None of the values below was calculated or measured; each is a machine-learned estimate of what the named method would yield. Some random noise has been added.

Here the segregation energy (final minus initial energy as the dopant leaves the semiconductor interior for the best interface site) for a substitutional Ga atom at the Rh2Ge (Co2Si type)/Si(001) interface (remark: an idealized interface) is given by ML-estimated r2SCAN as -1.1 eV.
Turning to a complex of the Cl interstitial and P substituting for Ti at nearest-neighbour separation in anatase TiO2 (remark: all defects neutral), the ML-estimated HSE06 defect-pair binding energy amounts to 2.8 eV.
Entry for the Cu_La substitutional defect in the first coordination shell of substitutional Li on the La site in LaAlO3 (R-3c): ML-estimated HSE06 neutral-pair binding energy = -0.2 eV.
The total association energy (energy released when the vacancy and all dopants come together, all species neutral) for a dopant-vacancy complex of composition AsIn3V in silicon, according to ML-estimated HSE06, is 6.79 eV.
Within ML-estimated HSE06, the incremental interstitial binding energy for one N atom in an interstitial position held at the S4V complex in germanium (remark: all defects neutral) comes to 1.76 eV.
System: the dopant-decorated vacancy Te3V in Si (Fd-3m) after capturing F at an interstitial site; functional: ML-estimated HSE06; incremental binding energy (separate cluster and interstitial minus the combined complex, all neutral): about 2.6 eV.
According to ML-estimated HSE06, the pair binding energy for the nearest-neighbour configuration of one Co atom in place of a host Si atom and vanadium at an interstitial site in SiGe, ordered as zinc blende (the real alloy is random) (remark: all defects neutral) equals 2.2 eV.
This section concerns a vacancy with one P and one Bi on neighbouring lattice sites in germanium, whose total neutral-cluster binding energy in ML-estimated HSE06 is 3.0 eV.
Estimated pair binding energy (energy of the isolated neutral defects minus that of the neutral pair) for substitutional Hf on the Cu site and a single As atom replacing O side by side in Cu2O (Pn-3m) (ML-estimated HSE06): 1.2 eV.
In the case of the 1NN complex of one Ba atom in place of a host Si atom with Mn occupying one Si site in SiGe, ordered as zinc blende (the real alloy is random) (remark: all defects neutral), the pair binding energy from ML-estimated HSE06 is 1.14 eV.
